# Values estimated by a neural network (not simulated directly)

Crystal; Symmetry; Case; Theory; Remark; Transition level above valence band (0/-1) [eV]
Rb4PoSe; P4/mmm; selenium antisite on the rubidium site; ML-r2SCAN+rVV10 with HSE06 band edges; further charges may be stable; 1.2
YF3; P6_3/m; indium on the yttrium site; ML-r2SCAN with HSE06 band edges; further charges may be stable; 7.7
BeAs2; C2/c; carbon on the arsenic site; ML-DD-RSH-CAM; further charges may be stable; 0.0
YTaO4; C2/c; magnesium on the yttrium site; ML-r2SCAN with HSE06 band edges; further charges may be stable; 0.9
TlPd2Se3; P-3m1; arsenic on the selenium site; ML-r2SCAN with HSE06 band edges; further charges may be stable; 0.2
SnSb2Te4; R3m; tin antisite on the antimony site; ML-HSE; further charges may be stable; 0.0
RuSi; P2_13; aluminum on the silicon site; ML-HSE; further charges may be stable; 0.0
ScF3; P-3c1; fluorine-site vacancy; ML-r2SCAN with HSE06 band edges; further charges may be stable; 8.3